Estimates for ideal, clean interfaces

According to surrogate r2SCAN+rVV10, Y₂GeO₅(201̄) (C2/c) covered by YOF(0001) (R3̄m) has a work of separation W_sep of 1 J m⁻².